ML-r²SCAN gives the rubidium palladium fluoride Rb7Pd8F23 (P63/m) an electron effective mass of 11.3 electron masses.
ML-r²SCAN predicts that Mg4Ga3Ag3Hg2Te12 (P21) has an electron effective mass of 0.137 electron masses.
ML-r²SCAN predicts that rubidium fluoride (RbF) (I213) has an electron effective mass of 0.49 electron masses.
ML-r2SCAN+U gives Mo2Nd2NiO14S2 (P-1) an electron effective mass of 13.1 electron masses.
ML-r2SCAN+rVV10 gives ordered ZnI0.5Cl1.5 (Cm) an electron effective mass of 0.41 electron masses.
ML-r²SCAN gives F11La2Sb (C2) an electron effective mass of 1.73 electron masses.
ML-r²SCAN gives the lutetium bismuth vanadium oxide LuBiV2O8 (I-4m2) an electron effective mass of 1.61 electron masses.
ML-r2SCAN+rVV10 gives AgCl8H2Sb (C2/m) an electron effective mass of 1.37 electron masses.
ML-r2SCAN+rVV10 gives ordered CdAs1.5P0.5 (C2) an electron effective mass of 0.206 electron masses.
ML-r2SCAN+U predicts that the dysprosium chromium titanium oxide DyCrTiO5 (P21/m) has an electron effective mass of 2.65 electron masses.
ML-r²SCAN predicts that the mercury hafnium oxide HgHf2O5 (Pnma) has an electron effective mass of 0.53 electron masses.
ML-r2SCAN+rVV10, without spin-orbit coupling, over all directions predicts that the copper zinc tin phosphide Cu2Zn3SnP4 (Pnma) has an electron effective mass of 0.275 electron masses.
ML-r²SCAN predicts that CsAg(AlF4)2 (R-3) has an electron effective mass of 0.63 electron masses.
ML-r²SCAN gives Li2ZnCd4GeS8 (P-1) an electron effective mass of 0.269 electron masses.
ML-r²SCAN gives C3H8CaNO7P (P21) an electron effective mass of 7.6 electron masses.
ML-r2SCAN, without spin-orbit coupling, over all directions gives Ag2BaS4Si (I-42m) an electron effective mass of 0.260 electron masses.